# Predictions of a model fitted to DFT for known or invented materials (not first-principles results)

| Crystal | Symmetry | Functional | 589 nm birefringence |
|---|---|---|---|
| Si24H31KN4O16 | P-1 | ML-r2SCAN+rVV10 shifted to the HSE06 gap | 0.063 |
| Cd4ZnRa2Cs4O9 | P-42m | ML-r2SCAN shifted to the HSE06 gap | 0.034 |
| CoZnF4 | P2_1/c | ML-r2SCAN+U shifted to the HSE06 gap | 0.0217 |
| Ho3CsO5 | C2/m | ML-r2SCAN shifted to the HSE06 gap | 0.038 |